Learned estimates of DFT results for real and hypothetical materials (not calculations):

When the GaAsP (18.75% P)/In0.3125Al0.0625Ga0.625P interface on GaAs(001) is calculated with ML-HSE06 with spin–orbit coupling (remark: this method failed a lab check), the VBM of GaAs0.8125P0.1875 relative to In0.3125Al0.0625Ga0.625P is 0.38 eV.

When the InN/Al0.375Ga0.625As0.625P0.375 interface on GaP(001) is calculated with ML-HSE06 with spin–orbit coupling (remark: this method failed a lab check), the VBM of InN relative to Al0.375Ga0.625As0.625P0.375 is 0.41 eV.

We ran ML-HSE06 with spin–orbit coupling on the InGaSb (31.25% In)/In0.25Al0.75As0.3125Sb0.6875 interface on InAs(001) (remark: this method failed a lab check) and found that its VBM of In0.3125Ga0.6875Sb relative to In0.25Al0.75As0.3125Sb0.6875 is 0.59 eV.

We ran ML-HSE06 with spin–orbit coupling on the InGaAs (37.5% In)/GaAsSb (25% Sb) interface on InP(001) (remark: this method failed a lab check) and found that its VBM of In0.375Ga0.625As relative to GaAs0.75Sb0.25 is -0.26 eV.